Estimated by a model fitted to DFT

Within surrogate r²SCAN+rVV10, PtIn₂ (110) [Fm3̄m] with a V₃S (110) [I4̄2m] overlayer is found to have a work of interfacial separation of 2.24 J m-2.
Pm-3m CsHgF3(100) on Fm-3m CaF2(111) was studied in surrogate r²SCAN+rVV10, where its work of interfacial separation equals 0.59 J m-2.
Within surrogate r²SCAN+rVV10, RuAl₂ (001) [Fddd] with a Sn (110) [I4₁/amd] overlayer (remark: this method failed a lab check: work of separation) is found to have a work of interfacial separation of 2.05 J m-2.
Within surrogate r²SCAN+rVV10, P63/mmc Re(0001) on Pm-3m LaMg(100) is found to have a work of interfacial separation of 2.9 J m-2.
Within surrogate r²SCAN+rVV10, Ru (0001) [P6₃/mmc] with a PtAl (111) [P2₁3] overlayer is found to have a work of interfacial separation of 3.89 J m-2.
Fm-3m YSe(100) on P4/nmm NdSF(001) was studied in surrogate r²SCAN+rVV10 (remark: this method failed a lab check: work of separation), where its work of interfacial separation equals 1.47 J m-2.
Within surrogate r²SCAN+rVV10, anti-CdI2-structured Nb₂C (011̄1) covered by Os (0001) (remark: this method has passed no lab check, and failed one on pairs that react) is found to have a work of separation (WoS) of 4.8 J m-2.
GaN (110) [F4̄3m] with a Cu₂S (100) [P4₃2₁2] overlayer was studied in surrogate r²SCAN+rVV10, where its work of interfacial separation equals 0.66 J m-2.
Within surrogate r²SCAN+rVV10, GaO₂H (100) [Pnma] with a K₂Se (110) [Fm3̄m] overlayer is found to have a work of interfacial separation of 0.53 J m-2.
HfS₂ (0001) [P3̄m1] with an OsAl₂ (001) [I4/mmm] overlayer was studied in surrogate r²SCAN+rVV10, where its work of interfacial separation equals 1.19 J m-2.
Ni(111) on AlF3(01−12) (rhombohedral trifluoride structure) was studied in surrogate r²SCAN+rVV10 (remark: this method failed a lab check: a work of adhesion's change between two substrates), where its work of separation (WoS) equals 0.43 J m-2.
InSbS₃ (001) [Pnma] with a SrSi₆N₈ (010) [Imm2] overlayer was studied in surrogate r²SCAN+rVV10, where its work of interfacial separation equals 0.67 J m-2.
Within surrogate r²SCAN+rVV10, NaMgF₃ (010) [Pnma] with a PrPt₂ (100) [Fd3̄m] overlayer (remark: this method failed a lab check: work of separation) is found to have a work of interfacial separation of 0.95 J m-2.
Within surrogate r²SCAN+rVV10, R-3c TeO3(0001) on R-3 CaPtF6(01-12) is found to have a work of interfacial separation of 0.41 J m-2.
Fm-3m InTe(110) on Pnnm CuSe2(010) was studied in surrogate r²SCAN+rVV10, where its work of interfacial separation equals 0.51 J m-2.
PtSn₂ (110) [Fm3̄m] with a TaTe₂ (201̄) [C2/m] overlayer was studied in surrogate r²SCAN+rVV10, where its work of interfacial separation equals 0.55 J m-2.